perovskite Ti<sub>3</sub>AlC (100) deposited on ilmenite-type CaSnO<sub>3</sub> (0001) by ML-r2SCAN+rVV10 (remark: this method failed a lab check) → work of separation 1.51 J/m²
CaSnS<sub>3</sub>O<sub>12</sub> (R3c, No. 161) by ML-r²SCAN → energy of formation -1.80 eV per atom
InAs<sub>0.125</sub>P<sub>0.875</sub>/In<sub>0.4375</sub>Al<sub>0.0625</sub>Ga<sub>0.5</sub>As interface, pseudomorphic on InP(001) by ML-HSE06 + SOC (remark: this method failed a lab check) → electron barrier from the first layer into the second -0.15 eV
Ti<sub>2</sub>Ga on InAlP<sub>2</sub> (110) by ML-r2SCAN with HSE06 band edges (remark: this method failed a lab check) → electron barrier 0.88 eV